These calculated values have been blurred a little, so none is exact.

Approximate HSE06 metastable (3+/2+) charge transition level above the VBM for the oxygen-vacancy pair (ON–VN) in aluminium nitride: about 0.0 eV.
For As substituting for Si at the interface between GaP and the Si(001) substrate (1.69×10¹⁴ per cm²), approximate r²SCAN gives the dopant segregation energy (interface minus Si bulk) as about -0.09 eV.
What does approximate r2SCAN+rVV10 with HSE06 band edges give for the valence band discontinuity ΔEv (positive if higher in GaSe) of CdI2/GaSe bilayer (remark: this method failed a lab check: barrier for holes)? 0.22 eV.
In the case of the boron-chlorine pair (BC–ClC) in 4H-carborundum (P63mc, no. 186), the (-/2-) charge transition level below the CBM from approximate HSE06 is 0.17 eV.
In the case of Be on Ga's site next to Li on Ga's site in wurtzite GaN (P63mc), the minimum energy found with respect to the nearest pair for charge -3 and defect–defect distance 4.5 Å from approximate r²SCAN is -0.3 eV.
For the (0/-) charge transition level above the VBM for Ga on Al's site next to a vacancy of O in alpha-Al2O3 (R-3c), the approximate PBE0 value is 7.68 eV.
Approximate HSE06 | silicon sitting on gallium or indium sites where the In0.5Ga0.5As layer meets the underlying InP(001) (1.43×10¹⁴ per cm²) (remark: another sort of site lies lower) | interfacial segregation energy relative to bulk In0.5Ga0.5As | 0.0 eV
